A machine-learned model estimated all of the following values to approximate the stated functional; they are not calculations or measurements. Some random noise has been added.

The short answer is that the ML-estimated r2SCAN+rVV10 work of adhesion (energy per area to part the interface into relaxed surfaces, leaving the impurity where the energy is lower) for the AgMg(110)/fluorite-type CoSi2(111) interface with H at a coverage of 0.50 ML (remark: this method has passed no lab check, and failed one on pairs that react) is about 1.7 J/m2.
For reference, the ML-estimated HSE06 pair stabilization energy (energy saved by combining two neutral defects into a neutral complex) for interstitial Ta immediately neighbouring a single Nb interstitial in tetragonal SrTiO3 is 1.9 eV.
For an interstitial vanadium atom at an interface site in the Ir/Si(110) stack (remark: an idealized interface), ML-estimated r2SCAN gives the energy of segregation (dopant at the optimal interface site minus dopant in the semiconductor) as -1.6 eV.
If you need the relaxed work of separation for Cu(111) on Cu2O(111) (cuprite structure) with S at a coverage of 2/3 ML trapped beneath the film (remark: not checked against measurements), ML-estimated r2SCAN gives 0.78 J/m².
Q: What is the ML-estimated r2SCAN solute segregation energy (energy with the dopant at its preferred interface site less that with it in the semiconductor) for a single Zn atom replacing Si at the interface that SiGe(110) forms with Sb (remark: an idealized interface)? A: about -0.7 eV.
With exchange and correlation described by ML-estimated HSE06, the defect-defect binding energy for SiGe, ordered as zinc blende (the real alloy is random) containing the Sr_Si substitutional defect and a single vanadium atom replacing Ge as nearest neighbours (remark: all defects neutral) is 3.31 eV.
ML-estimated r2SCAN puts the interfacial work of separation for a layer of Na(110) on a substrate of LaAlO3(11-20) (rhombohedral perovskite structure) with 3.7e14 atoms/cm² of N sandwiched between them (remark: not checked against measurements) at 1.20 J/m2.
ML-estimated HSE06 neutral-state binding energy for a complex of vanadium substituting for Ge and W at a site normally held by Si at nearest-neighbour separation in SiGe (F-43m): about 2.04 eV.
At the ML-estimated HSE06 level, the pair binding energy for Si containing the Co_Si substitutional defect and Se occupying one Si site as nearest neighbours (remark: all defects neutral) is 2.01 eV.
The ML-estimated HSE06 pair binding energy (energy of the isolated neutral defects minus that of the neutral pair) for Mn at a site normally held by Ge and the Sc-on-Ge substitution side by side in SiGe, ordered as zinc blende (the real alloy is random) is 0.98 eV.
Here the segregation energy (best interface site versus semiconductor bulk, negative values favour pile-up) for an interstitial S atom at the interface of NiSi2 on Ge(110) (remark: an idealized interface) is given by ML-estimated r2SCAN as -0.38 eV.
